| formula | method | remark | threshold voltage shift [V] |
|---|---|---|---|
| amorphous SiO2/HfO2 stack with an oxide layer whose cations are 50% niobium and 50% radium | ML-r2SCAN meta-GGA | a learned potential made the glass; this method failed a lab check; the HfO2 is largely crystalline | -0.772 |
| amorphous SiO2/HfO2 stack with an oxide layer whose cations are 75% lanthanum and 25% tantalum | ML-r2SCAN meta-GGA | a learned potential made the glass; this method failed a lab check; the HfO2 is largely crystalline | -0.501 |
| amorphous SiO2/HfO2 stack with an oxide layer whose cations are 75% silver and 25% lithium | ML-r2SCAN meta-GGA | a learned potential made the glass; this method failed a lab check; the HfO2 is largely crystalline | -0.979 |
| amorphous SiO2/HfO2 with an oxide layer of 50% Ta and 50% Gd, at 3.6×10¹⁴ cations/cm² | ML-r2SCAN meta-GGA | a learned potential made the glass; this method failed a lab check; the HfO2 is largely crystalline | -0.210 |